A fitted model's guesses (not calculations).

At the ML-r²SCAN+rVV10 with HSE06 band edges level, Au on In's site in Ca3InP3 [Pnma] (in the growth that favours it most) (remark: further charges may be stable) shows a midgap formation energy of 1.3 eV.
According to ML-r²SCAN+U, with HSE06's ε∞, BiMoO4 [I41md] has a static dielectric constant of 63.
According to ML-r²SCAN+rVV10, AgLa8P3Te4 [R-3m] has a modulus of elasticity in shear of 32 GPa.
According to ML-r²SCAN+rVV10, As3Ba3Bi [P213] has an effective hole mass of 1.5 mₑ.